{"compound": "monoclinic Ca6Se5S", "space_group": "C2/m, #12", "system": "(22-1) surface plane, from the bulk band edges", "method": "ML-HSE06", "valence band maximum below the vacuum level [eV]": 5.26}